1. monoclinic La₆F₅Sb [#12]: ML-r2SCAN+rVV10 formation energy from the elements -2.64 eV/atom
2. orthorhombic Y₂ZnSb [#38]: ML-r2SCAN meta-GGA ħω_p 2.97 eV
3. (11-2)-oriented monoclinic Nd₃As₄Se₃ surface [#6]: ML-r2SCAN+rVV10 vacuum work function 4.30 eV
4. (100)-oriented cubic ordered Mg₀.₂₅Hg₀.₇₅S surface [#215]: ML-r2SCAN+rVV10 ionization energy 6.04 eV
5. Hf2NbSe6 [C2/m]: ML-r2SCAN+rVV10 shear modulus 22.5 GPa
6. amorphous Si₇As₄₀Se₅₃: ML-HSE06 hybrid DFT (remark: a learned potential made the glass) predicted Eg (without band tails) 2.27 eV
7. (20-21)-oriented trigonal AlB₂P₃ surface [#156], from the bulk band edges: ML-r2SCAN+rVV10 ionization energy 5.23 eV
8. Cu5TiAl6 [Cmmm]: ML-r2SCAN meta-GGA ħω_p 4.13 eV
9. junction between BaₓPb₁₋ₓTiO₃ (x = 0.5) and Ba₀.₅Ca₀.₅Sn₀.₂₅Ge₀.₇₅O₃, strained to Ba₀.₅Pb₀.₅TiO₃ (001): an ML model of a dielectric-dependent hybrid with spin–orbit coupling (remark: this method failed a lab check) conduction band step from Ba₀.₅Pb₀.₅TiO₃ to Ba₀.₅Ca₀.₅Sn₀.₂₅Ge₀.₇₅O₃ -1.06 eV
10. cryolite-type Na₃CrF₆: ML-r2SCAN+U conduction-band effective mass 13.6 m_e
11. amorphous K₆Te₃₇Se₅₇: ML-r2SCAN+rVV10 (remark: a learned potential made the glass) formation energy E_f 0.04 eV/atom
12. Fm-3m Au(111) on C2/c Bi2Ti4O11(100): ML-r2SCAN+rVV10 with HSE06 band edges (remark: this method failed a lab check) Schottky barrier height for electrons 1.05 eV